{"compound": "Na5Li5O16", "space_group": "R-3, #148", "method": "ML-HSE06, on the structure from r²SCAN, of the electrons alone, at long wavelengths", "birefringence": 0.023}
{"compound": "BaMo3S", "space_group": "P4/nmm, #129", "method": "ML-r2SCAN meta-GGA", "Debye temperature [K]": 288}
{"compound": "Pb4Zn2Si3O11(SO4)", "space_group": "P21", "method": "ML-r²SCAN shifted to the HSE06 gap", "Abbe number": 34.9}
{"compound": "ScO2Sb", "space_group": "P4/mmm, #123", "method": "ML-r2SCAN meta-GGA", "resistivity times mean free path along best axis [×10⁻¹⁶ Ω m²]": 13.0}